Neural-network predictions for materials that may not exist (not first-principles results)

According to ML-r2SCAN+rVV10, NiAl(110) on N-ended MoN(11−20) (δ-MoN structure) (remark: this method failed a lab check) has a work of separation of 1.8 J/m².
According to ML-r2SCAN+rVV10, the Tl(0001)–Sc-terminated aluminium diboride-structured ScB2(11−21) interface (remark: this method failed a lab check) has a work of separation of 1.3 J/m².